Properties predicted by machine learning for known or invented materials:

monoclinic Mg4Pb5Te3O18 (Pc, monoclinic) by ML-r²SCAN+U shifted to the HSE06 gap => onset of direct absorption at 1 per μm 4.17 eV
orthorhombic LaAt3 (Cmcm, orthorhombic) by ML-r²SCAN shifted to the HSE06 gap + spin-orbit coupling => onset of direct absorption at 1 per μm 2.08 eV
rhombohedral Sc2H4Se (R-3m, rhombohedral) by ML-r²SCAN shifted to the HSE06 gap => onset of direct absorption at 1 per μm 1.29 eV
CsCl-type NaF by ML-r²SCAN+rVV10 shifted to the HSE06 gap => onset of direct absorption at 1 per μm 8.64 eV
tetragonal K4TlBr5 (I4/m, tetragonal) by ML-r²SCAN+rVV10 shifted to the HSE06 gap => onset of direct absorption at 1 per μm 4.54 eV
tetragonal Fr2Pb3(CO3)3F2 (I4, tetragonal) by ML-r²SCAN+rVV10 shifted to the HSE06 gap => onset of direct absorption at 1 per μm 5.04 eV
tetragonal Mg8Np7NbBr6Cl42 (P-42m, tetragonal) by ML-r²SCAN+U+rVV10 shifted to the HSE06 gap => onset of direct absorption at 1 per μm 2.41 eV
FrHLa2O4 (Fdd2) by ML-r²SCAN shifted to the HSE06 gap => onset of direct absorption at 1 per μm 5.00 eV
monoclinic CsAs2O6 (C2/m, monoclinic) by ML-r²SCAN shifted to the HSE06 gap => onset of direct absorption at 1 per μm 2.54 eV
CsYS2 (P63/mmc) by ML-r²SCAN+rVV10 shifted to the HSE06 gap => onset of direct absorption at 1 per μm 3.79 eV
Ca6Mn5TiO18 (P21/c) by ML-r²SCAN+U shifted to the HSE06 gap => onset of direct absorption at 1 per μm 2.58 eV
monoclinic ordered Rb1.5Na0.5ThS3 (C2/m, monoclinic) by ML-r²SCAN+rVV10 shifted to the HSE06 gap => onset of direct absorption at 1 per μm 4.02 eV
orthorhombic La2Sn3Te3S3 (Pca21, orthorhombic) by ML-r²SCAN+rVV10 shifted to the HSE06 gap => onset of direct absorption at 1 per μm 1.15 eV
orthorhombic K2Cu(CO3)2 (Fdd2, orthorhombic) by ML-r²SCAN shifted to the HSE06 gap => onset of direct absorption at 1 per μm 3.87 eV
monoclinic RaIrO4 (C2/c, monoclinic) by ML-r²SCAN shifted to the HSE06 gap => onset of direct absorption at 1 per μm 1.85 eV
monoclinic Sr2CoMoS2Cl5O7 (Pm, monoclinic) by ML-r²SCAN+U shifted to the HSE06 gap => onset of direct absorption at 1 per μm 2.88 eV
Sr6Ce3ZnCd2S15 (P-3m1) by ML-r²SCAN shifted to the HSE06 gap => onset of direct absorption at 1 per μm 2.19 eV
KAcS2 (R-3m) by ML-r²SCAN+rVV10 shifted to the HSE06 gap => onset of direct absorption at 1 per μm 3.95 eV
monoclinic Sr2CrO3(AsO4) (Cm, monoclinic) by ML-r²SCAN+U shifted to the HSE06 gap => onset of direct absorption at 1 per μm 2.87 eV
monoclinic Mg4Ge5Te3O18 (C2/c, monoclinic) by ML-r²SCAN+U shifted to the HSE06 gap => onset of direct absorption at 1 per μm 4.08 eV
tetragonal PtSe (P42/mbc, tetragonal) by ML-r²SCAN shifted to the HSE06 gap => onset of direct absorption at 1 per μm 1.58 eV
orthorhombic Rb6Y9Ga5S24 (Cmc21, orthorhombic) by ML-r²SCAN+rVV10 shifted to the HSE06 gap => onset of direct absorption at 1 per μm 3.39 eV
rhombohedral Na2AgBiBr6 (R3, rhombohedral) by ML-r²SCAN+rVV10 shifted to the HSE06 gap => onset of direct absorption at 1 per μm 3.64 eV
tetragonal Na2[Fe(OH)4]Cl (P4/nmm, tetragonal) by ML-r²SCAN shifted to the HSE06 gap => onset of direct absorption at 1 per μm 4.19 eV